Surrogate-model predictions

Formula, Symmetry, Case, Method, Result
wurtzite GaN, P63mc, C_Ga substitutional defect directly beside Cu at a site normally held by Ga, ML-estimated HSE06, pair binding energy at total charge +1 1.09 eV
monoclinic HfO2, -, Sn_Hf-Cr_i pair, surrogate HSE06, binding energy of the pair in charge state -3 0.04 eV
SiC, F-43m, "Co_int in charge state +2, 3C", estimated r2SCAN, long-range migration barrier 2.44 eV
diamond-cubic Ge, -, As on Ge's site next to interstitial K, ML-estimated HSE06, binding energy when E_F lies at the valence band's top -0.27 eV